Ti₃Sn₅O₁₆ (P3₁21, trigonal), temperature: 300 by ML-r2SCAN -> r2SCAN-BTE orientationally averaged lattice thermal conductivity at 300 K in the isotopically pure limit 5.7 W m⁻¹ K⁻¹
BaNi(PO₄)₂ (P3̄, trigonal), at 300 K by ML-r²SCAN+U -> isotopically pure κph 5.1 W m⁻¹ K⁻¹
NaBa2BiTe (P4/nmm), at 300 K by ML-r²SCAN+rVV10 -> isotopically pure κph 1.99 W m⁻¹ K⁻¹
La₃YS₆ (R3̄, rhombohedral), at 300 K by ML-r²SCAN+rVV10 -> isotopically pure κph 3.7 W m⁻¹ K⁻¹
HgZn2Te3 (Cc), at 300 K by ML-r²SCAN+rVV10 -> isotopically pure κph 1.74 W m⁻¹ K⁻¹
Ba₇TiN₆ (Pbcn, orthorhombic), at 300 K by ML-r2SCAN -> isotopically pure κph 1.00 W m⁻¹ K⁻¹
SrLaAgTe₂Se (Cmcm, orthorhombic), at 300 K by ML-r²SCAN+rVV10 -> isotopically pure κph 1.38 W m⁻¹ K⁻¹
Ni2Ag2SbPS6 (P212121), at 300 K by ML-r2SCAN -> isotopically pure κph 0.69 W m⁻¹ K⁻¹
GeTe₂ (P2₁/c, monoclinic) by ML-r²SCAN+D4 -> r2SCAN-BTE orientationally averaged lattice thermal conductivity at 300 K in the isotopically pure limit 0.60 W m⁻¹ K⁻¹
Sr₃CdO₄ (I4/mmm, tetragonal), temperature: 300 by ML-r2SCAN -> r2SCAN-BTE orientationally averaged lattice thermal conductivity at 300 K in the isotopically pure limit 6.2 W m⁻¹ K⁻¹
KCuSe (P6₃/mmc, hexagonal), at 300 K by ML-r²SCAN+rVV10 -> isotopically pure κph 3.5 W m⁻¹ K⁻¹
TlSbO₃ (R3̄, rhombohedral) by ML-r2SCAN -> r2SCAN-BTE orientationally averaged lattice thermal conductivity at 300 K in the isotopically pure limit 3.6 W m⁻¹ K⁻¹
BaSrMn₂Ge₂As₄ (P2₁, monoclinic), at 300 K by ML-r2SCAN -> isotopically pure κph 1.23 W m⁻¹ K⁻¹
CaAsRhS₇ (P4/mbm, tetragonal), at 300 K by ML-r²SCAN+rVV10 -> isotopically pure κph 1.04 W m⁻¹ K⁻¹
MgAl₂Sb₆Se₁₃ (P1, triclinic), at 300 K by ML-r²SCAN+rVV10 -> isotopically pure κph 0.75 W m⁻¹ K⁻¹
Na₂Bi₅AuO₁₁ (P4/mbm, tetragonal), at 300 K by ML-r2SCAN -> isotopically pure κph 1.54 W m⁻¹ K⁻¹